# Output of a DFT surrogate for known or invented materials (not simulated directly)

Compound  Functional  Interface dipole [eV]
D03 LaMg3 (100)/cubic Ge (100) stack  ML-r2SCAN+rVV10  -1.32
Pm-3m BaSnO3(110) on Pnma SnSe(100)  ML-r2SCAN+rVV10  0.18
B1 MgO (100)/cubic CdTe (110) stack  ML-r2SCAN+rVV10  -0.24
orthorhombic Ge2ON2 (110)/tetragonal Bi2O2Se (103) stack  ML-r2SCAN+rVV10  1.03
hexagonal GaS (0001)/tetragonal CuGaSe2 (103) stack, coincidence cell 2  ML-r2SCAN+rVV10  -0.03
hexagonal K3P (10-10)/tetragonal SnO2 (101) stack  ML-r2SCAN+rVV10  -3.46
zircon-type ZrSiO4 (100)/TiO2 (101) (P4_2/mnm) stack  ML-r2SCAN+rVV10  0.23
ζ-Fe2N-type W2C (101)/hexagonal BeO (10-10) stack  ML-r2SCAN+rVV10  0.64